Estimated by a model fitted to DFT

estimated r²SCAN+rVV10 run on GaAs(110) [F-43m] covered by ZrGe2(010) [Cmcm] (remark: this method failed a lab check: work of separation) finished: work per unit area to separate the interface into two free surfaces = 1.68 J/m²
estimated r²SCAN+rVV10 run on LaSb5O12(10-14) [R-3m] covered by YPt3(110) [Pm-3m] (remark: this method failed a lab check: work of separation) finished: work per unit area to separate the interface into two free surfaces = 2.43 J/m²
estimated r²SCAN+rVV10 run on Pm-3m HoTl(110) on P63/mmc Ta4AlC3(0001) finished: work per unit area to separate the interface into two free surfaces = 3.1 J/m²
estimated r²SCAN+rVV10 run on MgAu(110) [Pm-3m] covered by YB2(10-11) [P6/mmm] finished: work per unit area to separate the interface into two free surfaces = 2.1 J/m²
estimated r²SCAN+rVV10 run on MoB(001) [I41/amd] covered by WB2(0001) [P63/mmc] finished: work per unit area to separate the interface into two free surfaces = 6.04 J/m²
estimated r²SCAN+rVV10 run on Fm-3m LiCl(100) on I-4 Cu2ZnSnSe4(001) finished: work per unit area to separate the interface into two free surfaces = 0.34 J/m²
estimated r²SCAN+rVV10 run on LiGa(110) [Fd-3m] covered by Pt2Ge(10-11) [P-62m] finished: work per unit area to separate the interface into two free surfaces = 2.64 J/m²
estimated r²SCAN+rVV10 run on P21/c ZrO2(110) on Pnnm CaBr2(100) finished: work per unit area to separate the interface into two free surfaces = 0.51 J/m²
estimated r²SCAN+rVV10 run on Pm-3m NdZn(111) on Fm-3m Pt(100) finished: work per unit area to separate the interface into two free surfaces = 4.71 J/m²
estimated r²SCAN+rVV10 run on AlSb(110) [F-43m] covered by CoSi(110) [P213] (remark: this method failed a lab check: work of separation) finished: work per unit area to separate the interface into two free surfaces = 1.62 J/m²
estimated r²SCAN+rVV10 run on Fm-3m Pt(100) on P6/mmm YCo5(10-10) finished: work per unit area to separate the interface into two free surfaces = 4.4 J/m²
estimated r²SCAN+rVV10 run on Pt(110) [Fm-3m] covered by Mg(10-11) [P63/mmc] finished: work per unit area to separate the interface into two free surfaces = 4.35 J/m²
estimated r²SCAN+rVV10 run on AgLaOS(001) [P4/nmm] covered by Ag2SiS3(001) [P21/c] finished: work per unit area to separate the interface into two free surfaces = 1.14 J/m²
estimated r²SCAN+rVV10 run on SnO2(101) [P42/mnm] covered by Ag2F(10-10) [P-3m1] (remark: this method failed a lab check: work of separation) finished: work per unit area to separate the interface into two free surfaces = 1.64 J/m²
estimated r²SCAN+rVV10 run on Gd3GaO6(110) [Cmc21] covered by Hf(0001) [P63/mmc] (remark: this method failed a lab check: work of separation) finished: work per unit area to separate the interface into two free surfaces = 2.3 J/m²
estimated r²SCAN+rVV10 run on Rb2Te(111) [Fm-3m] covered by GeO2(101) [P42/mnm] finished: work per unit area to separate the interface into two free surfaces = 0.35 J/m²
estimated r²SCAN+rVV10 run on Ba2ZrS4(001) [I4/mmm] covered by Pt2Ge(10-11) [P-62m] (remark: this method failed a lab check: work of separation) finished: work per unit area to separate the interface into two free surfaces = 1.1 J/m²
estimated r²SCAN+rVV10 run on Dy(10-10) [P63/mmc] covered by NdGa2(10-11) [P6/mmm] finished: work per unit area to separate the interface into two free surfaces = 2.25 J/m²
estimated r²SCAN+rVV10 run on Ag(111) [Fm-3m] covered by NbIr3(110) [Pm-3m] finished: work per unit area to separate the interface into two free surfaces = 3.1 J/m²
estimated r²SCAN+rVV10 run on Hf(0001) on ZrO2(001) (baddeleyite structure) (remark: this method failed a lab check: a work of adhesion's change between two substrates) finished: reversible work per unit area to separate the interface into two free surfaces = 2.78 J/m²
estimated r²SCAN+rVV10 run on ThO2(111) [Fm-3m] covered by Nb(100) [Im-3m] (remark: this method failed a lab check: work of separation) finished: work per unit area to separate the interface into two free surfaces = 1.93 J/m²
estimated r²SCAN+rVV10 run on P63/mmc Re(0001) on Pm-3m PrB6(111) finished: work per unit area to separate the interface into two free surfaces = 3.35 J/m²
estimated r²SCAN+rVV10 run on RbCl(110) [Fm-3m] covered by SrSnO3(001) [Pnma] finished: work per unit area to separate the interface into two free surfaces = 0.56 J/m²
estimated r²SCAN+rVV10 run on P63/mcm Zr5Ge3(10-10) on P-6m2 LiPd(10-10) finished: work per unit area to separate the interface into two free surfaces = 3.49 J/m²